Properties predicted by machine learning for real and hypothetical materials

Calculations on Na$_{2}$NpF$_{6}$ (P$\bar{1}$) with ML-r2SCAN+rVV10 yield a zero-point energy correction of 45.0 meV per atom.
With ML-r2SCAN meta-GGA, we obtain for V3Ir2Pt (Imma) a zero-point energy correction of 33.4 meV per atom.
With ML-r2SCAN meta-GGA, we obtain for Ca$_{2}$BaPoO$_{5}$ (Immm) a zero-point energy correction of 48.9 meV per atom.
With ML-r2SCAN meta-GGA, we obtain for yttrium oxyfluoride (P2$_{1}$/c) a zero-point energy correction of 55.5 meV per atom.
Calculations on Sb$_{3}$Rh$_{3}$O$_{11}$ (Pn$\bar{3}$) with ML-r2SCAN meta-GGA yield a zero-point energy correction of 72.5 meV per atom.
Calculations on BaGdAgO3 (P21/m) with ML-r2SCAN meta-GGA yield a zero-point energy correction of 42.9 meV per atom.
Calculations on Y$_{3}$Ti$_{5}$As (P6$_{3}$/mcm) with ML-r2SCAN meta-GGA yield a zero-point energy correction of 29.8 meV per atom.
Calculations on FeLu$_{3}$S$_{6}$ (Cmc2$_{1}$) with ML-r2SCAN+U yield a zero-point energy correction of 36.7 meV per atom.
Calculations on ZrMgSe$_{3}$ (Fddd) with ML-r2SCAN+rVV10 yield a zero-point energy correction of 29.2 meV per atom.
With ML-r2SCAN meta-GGA, we obtain for calcium molybdate (P2/c) a zero-point energy correction of 69.6 meV per atom.
With ML-r2SCAN+U, we obtain for Mn$_{4}$O$_{5}$ (I4/m) a zero-point energy correction of 60.6 meV per atom.
With ML-r2SCAN meta-GGA, we obtain for PdSb$_{3}$P$_{6}$O$_{24}$ (R3) a zero-point energy correction of 94 meV per atom.